Estimated by a model fitted to DFT

Q: What does surrogate r²SCAN+rVV10 give for the cubic TaIr$_{3}$(111)/hexagonal Pd$_{2}$Si(11$\bar{2}$1) interface?
A: The work of separation W$_{sep}$ is 4.2 J/m2.

Task: estimate the surrogate r²SCAN+rVV10 result for the TiSi$_{2}$(010) [Cmcm]/orthorhombic CsCuO(110) interface (remark: this method failed a lab check: work of separation).
Answer: work of separation W$_{sep}$ 0.5 J/m2

Q: What does surrogate r²SCAN+rVV10 give for the rhombohedral CaSnO$_{3}$(01$\bar{1}$2)/rhombohedral SrCN$_{2}$(01$\bar{1}$2) interface?
A: The work of separation W$_{sep}$ is 1.1 J/m2.

Task: estimate the surrogate r²SCAN+rVV10 result for the orthorhombic Nb$_{5}$B$_{6}$(010)/cubic Rh$_{2}$P(110) interface.
Answer: work of separation W$_{sep}$ 4.2 J/m2

Task: estimate the surrogate r²SCAN+rVV10 result for the hexagonal Ho(0001)/hexagonal Tm(10$\bar{1}$1) interface.
Answer: work of separation W$_{sep}$ 2.4 J/m2

Q: What does surrogate r²SCAN+rVV10 give for Pnma Ni2Si(001) on P2/c GdTaO4(001) (remark: this method failed a lab check: work of separation)?
A: The work of separation W$_{sep}$ is 1.6 J/m2.

Q: What does surrogate r²SCAN+rVV10 give for the cubic Mo$_{3}$Ge(110)/orthorhombic LaYO$_{3}$(100) interface (remark: this method failed a lab check: work of separation)?
A: The work of separation W$_{sep}$ is 2.3 J/m2.

Task: estimate the surrogate r²SCAN+rVV10 result for the trigonal TiTe$_{2}$(0001)/hexagonal Ru(0001) interface.
Answer: work of separation W$_{sep}$ 1.8 J/m2

Q: What does surrogate r²SCAN+rVV10 give for the cubic Ni(111)/monoclinic Co$_{2}$Al$_{9}$(001) interface?
A: The work of separation W$_{sep}$ is 4.1 J/m2.

Q: What does surrogate r²SCAN+rVV10 give for P4/nmm TaMoN(001) on P6/mmm AlB2(10-11)?
A: The work of separation W$_{sep}$ is 1.6 J/m2.

Task: estimate the surrogate r²SCAN+rVV10 result for the tetragonal FePd(101)/hexagonal Nb$_{5}$N$_{6}$(0001) interface.
Answer: work of separation W$_{sep}$ 2.6 J/m2

Q: What does surrogate r²SCAN+rVV10 give for rutile-type GeO$_{2}$(110) covered by Ca(111) (remark: this method failed a lab check: a work of adhesion's change between two substrates)?
A: The work of separation W$_{sep}$ is 2.7 J/m2.

Task: estimate the surrogate r²SCAN+rVV10 result for the hexagonal WC(11$\bar{2}$0)/orthorhombic SrCaGe(001) interface (remark: this method failed a lab check: work of separation).
Answer: work of separation W$_{sep}$ 2.2 J/m2

Task: estimate the surrogate r²SCAN+rVV10 result for the cubic LiZn(111)/orthorhombic Ga(111) interface.
Answer: work of separation W$_{sep}$ 1.7 J/m2

Task: estimate the surrogate r²SCAN+rVV10 result for brookite-type TiO$_{2}$(110) covered by Tl(0001) (remark: this method failed a lab check: a work of adhesion's change between two substrates).
Answer: work of separation W$_{sep}$ 0.6 J/m2

Task: estimate the surrogate r²SCAN+rVV10 result for the tetragonal Mo$_{3}$B$_{2}$(110)/tetragonal Nb$_{3}$B$_{2}$(110) interface.
Answer: work of separation W$_{sep}$ 7.5 J/m2